These calculated values have been blurred a little, so none is exact

## θ-Al2O3, Si at a site normally held by Al and the Si_Al substitutional defect on neighbouring sites
approximate HSE06 results
transition level above valence band (0/-2): 6.77 eV

## 4H-SiC, scandium replacing a silicon atom
approximate HSE06 results
transition level above valence band (0/-1): 0.55 eV